Predictions of a model fitted to DFT (not calculations).

an ML model of a dielectric-dependent hybrid+SOC predicts that SrHfO3/BaTiO3 on CaZr0.5Ge0.5O3(001) (remark: this method failed a lab check) has a hole barrier from the first layer into the second layer of -0.7 eV.